Calculated results with some random noise added

Q: What does approximate HSE06 give for the 1NN complex of Ag occupying one Zn site with the Na-on-Zn substitution in zinc-blende ZnS (remark: the host may rearrange around Ag_Zn–Na_Zn(+1))?
A: The ε(+1/0) above the valence band maximum is 0.16 eV.

Q: What does approximate HSE06 give for N at an O site paired with a missing O atom in Si2N2O (space group Cmc21)?
A: The transition level for -1/-2 relative to the VBM is 6.48 eV.

Task: estimate the approximate HSE06 result for Se at a site normally held by Si immediately neighbouring Zn occupying one Si site in silicon (remark: at or just beyond a band edge in HSE06).
Answer: 0/-1 transition level relative to the CBM (downward) 0.06 eV

Task: estimate the approximate HSE06 result for a complex of fluorine on the oxygen site and an extra, interstitial oxygen atom in A-type La2O3 (remark: F_O–O_i(-1) has rearranged away from the named sites; the host may rearrange around F_O–O_i(-3)).
Answer: position of the -1/-3 level above the VBM 5.06 eV

Q: What does approximate HSE06 give for Mg at a site normally held by Hf and substitutional W on the Hf site side by side in monoclinic HfO2 (space group P21/c)?
A: The transition level above valence band (-1/-2) is 3.88 eV.

Task: estimate the approximate r2SCAN result for interstitial ruthenium diffusion in SnO2 (space group P42/mnm) (rutile, charge +3, unpaired electrons: 1) (remark: r2SCAN's barrier changed by -0.32 eV from the smaller supercell to the larger, so it may not be converged in the cell's size; If the spin changes on the way, to 3 unpaired electrons, the barrier in r2SCAN could be as low as 1.95 eV; If the spin changes on the way, to 3 unpaired electrons, the barrier in HSE06 could be as low as 2.03 eV).
Answer: energy barrier for diffusion (excluding formation) (along [1 -1 0]) 1.71 eV

Q: What does approximate HSE06 give for B on Be's site next to B on Be's site in wurtzite BeO (space group P63mc)?
A: The (0/-1) level measured from the valence band maximum is 7.64 eV.

Q: What does approximate HSE06 give for Ca on Al's site next to N on O's site in sapphire (Al2O3)?
A: The transition level above valence band (0/-1) is 2.15 eV.